# Machine-learning estimates for known or invented materials

Task: estimate the ML-HSE06 + spin-orbit coupling result for the Hg₀.₃₁₂₅Mg₀.₆₈₇₅S/In₀.₃₇₅Ga₀.₆₂₅P heterojunction, coherently strained to (110)-oriented GaAs (remark: this method failed a lab check).
Answer: electron barrier from the first layer into the second 0.48 eV